Estimates, from a fitted model

# ML-estimated dielectric constant; ML-estimated thermal conductivity [W m⁻¹ K⁻¹]; ML-estimated incompressibility [GPa]; ML-estimated atomic volume [Å^3]; ML-estimated formation energy [eV/atom]
Ba4SbAsS: 25.6 0.63 32.5 37 -1.49
RbCaVO4 (Pnma): 8.9 2.26 51 16.4 -2.79
Ba2Ni0.05Cu2.95Cl2O4: 8.9 3.14 50 19.2 -1.80
Rb2Ir2O7: 8.9 2.47 29.7 17.5 -1.06
MnPbO3: 69 2.26 91 12.1 -1.62
LiBrO3: 6.6 1.43 30.4 13.3 -0.74
hexagonal LiCdSb (No. 186): 20.7 2.43 40.8 24 -0.43
CoTeMo0.95W0.05O6: 13.4 1.90 63 13.0 -1.55
CsCr2Cl7: 5.6 1.10 16.9 25 -1.62
Ba5Zr4O13: 42.2 3.64 144 15.5 -3.63
LuBa2NbO6: 38.0 3.44 151 14.7 -3.43
Li3HgBr4: 12.9 0.77 22.3 24 -1.45
K3GaO3: 8.4 1.91 45.9 18.1 -1.91
La0.18Ca0.82MnO3: 31.6 3.14 181 10.7 -2.66
CsAs2H5CO6: 5.8 0.98 18.0 13.4 -1.13
BrCo: 7.4 3.02 23.3 22 -0.48
Cr4SiS8: 11.4 2.36 74 17.5 -0.91
RbGdBi4O12: 14.9 2.58 86 15.4 -1.46
orthorhombic TbTaTiSe6 (No. 62): 33.4 1.18 47.9 23 -1.29
NiClBr: 5.4 2.91 20.7 22 -0.88
CeSmO3: 22.6 2.52 132 15.4 -3.81
FeTiTaO6: 37.9 3.87 190 11.2 -2.77
Ba0.98Sr0.02TiO3: 316 4.06 123 12.8 -3.45
Be4ErB3Se10: 9.1 2.54 42.9 20 -0.74